formula & functional & remark & unrelaxed work of separation [J m-2] \\
\hline
largely disordered Tl3Ta on amorphous SiO2 & ML-DFT (r2SCAN) & a learned potential made the glass & 0.31 \\
zirconia with a crystalline Re$_{3}$W overlayer & ML-DFT (r2SCAN) & a learned potential made the glass & 2.63 \\
zirconia with a Re$_{3}$Al overlayer & ML-DFT (r2SCAN) & a learned potential made the glass & 2.69 \\
crystalline WZrC2 on amorphous HfO2 & ML-DFT (r2SCAN) & a learned potential made the glass & 1.85 \\
Sc3Ir on amorphous HfO2 with 4.5 O/nm² between them & ML-DFT (r2SCAN) & a learned potential made the glass & 3.88 \\
CoSc on amorphous SiO2 & ML-DFT (r2SCAN) & a learned potential made the glass & 2.47 \\
hafnium silicate with a Ti$_{3}$Ru overlayer & ML-DFT (r2SCAN) & a learned potential made the glass & 2.87 \\
zirconia with a W$_{3}$Nb overlayer & ML-DFT (r2SCAN) & a learned potential made the glass & 3.28 \\
hafnium oxide with a Sn$_{3}$Pt overlayer & ML-DFT (r2SCAN) & a learned potential made the glass & 0.47 \\
alumina with a Be$_{3}$Pd overlayer & ML-DFT (r2SCAN) & a learned potential made the glass & 2.69 \\
hafnium oxide with a BiHf overlayer & ML-DFT (r2SCAN) & a learned potential made the glass & 1.54 \\
hafnium oxide with a crystalline MoZr overlayer & ML-DFT (r2SCAN) & a learned potential made the glass & 3.47 \\